Surrogate-model predictions

Crystal & Functional & Separation work [J/m^2] \\
\hline
ZrC(100) (Fm-3m)/AuSn(10-11) (P6$_3$/mmc) & surrogate r2SCAN+rVV10 & 1.84 \\
AlTaO$_4$(010) (Pbcn)/MgSe$_2$(100) (Pa-3) & surrogate r2SCAN+rVV10 & 0.98 \\